{"compound": "trigonal Ag3 Ge1 La6 Nb4 V6", "space_group": "P3, #143", "method": "ML-DFT (r2SCAN)", "unscreened intraband plasma energy [eV]": 1.9}
{"compound": "Ba2Al7VIn2", "space_group": "Pmmm", "method": "ML-DFT (r2SCAN)", "ε2^inter(1.25 eV)": 33}
{"compound": "La2Y2AlCoPd", "space_group": "Imm2", "method": "ML-DFT (r2SCAN)", "intensity reflection coefficient at 650 nm [%]": 56}
{"compound": "LiVF6", "space_group": "R3", "method": "ML-r2SCAN+U shifted to the HSE06 gap", "index of refraction n for 589 nm light": 1.7}